These calculated values have been blurred a little, so none is exact

Crystal & Symmetry & Case & Functional & Remark & Binding energy (attraction positive) for Sc_Hf(+1) + Ti_Hf(0) → Sc_Hf–Ti_Hf(+1) [eV] \\
\hline
HfO2 & Pca21 & Sc on Hf's site next to Ti on Hf's site & approximate HSE06 & the host may rearrange around Sc_Hf–Ti_Hf(+1); the host may rearrange around Sc_Hf(+1) & 0.23 \\